A fitted model's guesses for real and hypothetical materials (not first-principles results).

crystal & symmetry & method & heat of formation [eV atom⁻¹] \\
\hline
Cs2(OH)At & Cm & ML-r2SCAN+rVV10 & -1.5 \\